Crystal, Symmetry, Method, Estimated band gap [eV]
monoclinic Cs3Na2Ti8O18, "C2/m, no. 12", ML-r²SCAN, 0.00
trigonal Li14Mn2Se9, "P-3, no. 147", ML-r²SCAN, 2.82
triclinic Mg5Ag4Au2, "P-1, no. 2", ML-r²SCAN, 0.00
tetragonal Sr5Co2NiIn2, "P4/mbm, no. 127", ML-r²SCAN, 0.00
RhPt7, Fm-3m, ML-r²SCAN, 0.00
hexagonal Zr2CuAg6, "P6/mmm, no. 191", ML-r²SCAN, 0.00
MgZnPtO4, Pnma, ML-r²SCAN, 1.94
hexagonal RbYSe2, "P6_3/mmc, no. 194", ML-r²SCAN, 2.43